Compound & Space group & Case & Theory & Remark & Result \\
\hline
TmPdAs2 & P4/nmm & (111) surface & ML-r2SCAN meta-GGA & - & mean in-plane tensile surface stress 1.19 N/m \\
RuV3 & P42/mnm & - & ML-r2SCAN meta-GGA & - & C$_{12}$ 172 GPa \\
Mn1 S6 Y3 & Cmc2$_1$, orthorhombic & - & ML-r2SCAN meta-GGA & - & E(VB) − E(VB−1) in the spin channel of the valence-band maximum 0.002 eV \\
Rh4Pd2Sn2B & I4/mmm & - & ML-r2SCAN meta-GGA & - & plasmonic quality factor −ε$_1$/ε$_2$ at 633 nm 0.25 \\
interface between Zn (0001) and VB (111) & - & - & ML-r²SCAN+rVV10 & - & interfacial distance 1.85 Å \\
BaCu2SnS4 & P3121 & Br on S's site, in the growth that favours it most & ML-r²SCAN with HSE06 band edges & further charges may be stable & defect formation energy at the valence band maximum (q = +1) 0.36 eV \\
Co5Rh & P-62m & - & ML-r2SCAN meta-GGA & - & imaginary part of the dielectric function at 633 nm 41.2 \\
B1 H3 S3 & P3$_2$, trigonal & - & ML-r²SCAN+rVV10 shifted to the HSE06 gap & - & optical absorption edge at 1 μm⁻¹ (direct transitions only) 4.41 eV \\